Properties predicted by machine learning.

When RbNa3O2 (R-3m) is calculated with ML-r2SCAN shifted to the HSE06 gap, the long-wavelength refractive index is 1.72.
We ran ML-r2SCAN shifted to the HSE06 gap on monoclinic KNaLa$_{2}$Ta$_{2}$Nb$_{2}$O$_{14}$ (C2, no. 5) and found that its long-wavelength refractive index is 2.04.
When cubic Na$_{8}$SnP$_{4}$ (Fd-3m, no. 227) is calculated with ML-r2SCAN shifted to the HSE06 gap, the long-wavelength refractive index is 2.44.
We ran ML-r2SCAN shifted to the HSE06 gap on monoclinic Ag$_{2}$ZnSiSeS$_{3}$ (Cm, no. 8) and found that its long-wavelength refractive index is 2.43.
We ran ML-r2SCAN shifted to the HSE06 gap on rhombohedral WMnLi2O6 (#146) and found that its long-wavelength refractive index is 2.48.
We ran ML-r2SCAN+rVV10 shifted to the HSE06 gap on triclinic C$_{12}$H$_{10}$Br$_{2}$Si$_{2}$O$_{2}$ (P-1, no. 2) and found that its long-wavelength refractive index is 1.81.
When triclinic Ba$_{3}$RaMg$_{2}$Zn$_{6}$F$_{24}$ (P1, no. 1) is calculated with ML-r2SCAN shifted to the HSE06 gap, the long-wavelength refractive index is 1.512.
We ran ML-r2SCAN+rVV10 shifted to the HSE06 gap on triclinic C$_{28}$H$_{26}$N$_{4}$CoS$_{4}$ (P-1, no. 2) and found that its long-wavelength refractive index is 1.83.
When monoclinic USn2Cs2S6 (#12) is calculated with ML-r2SCAN+rVV10 shifted to the HSE06 gap, the long-wavelength refractive index is 2.61.
We ran ML-r2SCAN shifted to the HSE06 gap on tetragonal Gd$_{2}$VO$_{4}$(PO$_{4}$) (I-4m2, no. 119) and found that its long-wavelength refractive index is 1.91.
We ran ML-r2SCAN shifted to the HSE06 gap on tetragonal AgZnPO$_{4}$ (I-4, no. 82) and found that its long-wavelength refractive index is 1.67.
When monoclinic B$_{4}$HN$_{5}$ (P2$_{1}$/c, no. 14) is calculated with ML-r2SCAN+rVV10 shifted to the HSE06 gap, the long-wavelength refractive index is 1.84.
When rhombohedral Mg$_{3}$In$_{2}$S$_{6}$ (R3, no. 146) is calculated with ML-r2SCAN shifted to the HSE06 gap with spin–orbit coupling, the long-wavelength refractive index is 2.15.
When monoclinic In$_{2}$SnSe$_{4}$ (Cc, no. 9) is calculated with ML-r2SCAN shifted to the HSE06 gap, the long-wavelength refractive index is 2.90.
When orthorhombic Li$_{2}$AgBr$_{2}$Cl (Cmc2$_{1}$, no. 36) is calculated with ML-r2SCAN+rVV10 shifted to the HSE06 gap, the long-wavelength refractive index is 1.74.
When orthorhombic Cu$_{2}$AlH$_{5}$ (Pmn2$_{1}$, no. 31) is calculated with ML-r2SCAN shifted to the HSE06 gap, the long-wavelength refractive index is 2.47.
When Al2(CN2)3 (R-3c) is calculated with ML-r2SCAN shifted to the HSE06 gap, the long-wavelength refractive index is 1.94.
We ran ML-r2SCAN+rVV10 shifted to the HSE06 gap on monoclinic Cs$_{2}$UO$_{2}$Br$_{4}$ (P2$_{1}$/c, no. 14) and found that its long-wavelength refractive index is 1.79.
We ran ML-r2SCAN+U shifted to the HSE06 gap on Mn8O13Ta3 (Fmm2) and found that its long-wavelength refractive index is 2.29.
We ran ML-r2SCAN+rVV10 shifted to the HSE06 gap on monoclinic Be(IO$_{3}$)$_{2}$ (Cm, no. 8) and found that its long-wavelength refractive index is 1.95.
We ran ML-r2SCAN+U+rVV10 shifted to the HSE06 gap on NaCeCu2Cl8 (P-1) and found that its long-wavelength refractive index is 2.29.
When trigonal ZnPdTeO$_{6}$ (P-31c, no. 163) is calculated with ML-r2SCAN shifted to the HSE06 gap, the long-wavelength refractive index is 2.34.
We ran ML-r2SCAN shifted to the HSE06 gap on triclinic Sr$_{5}$ScN$_{5}$ (P-1, no. 2) and found that its long-wavelength refractive index is 2.47.
We ran ML-r2SCAN+rVV10 shifted to the HSE06 gap on monoclinic PaOI$_{2}$ (C2/m, no. 12) and found that its long-wavelength refractive index is 2.22.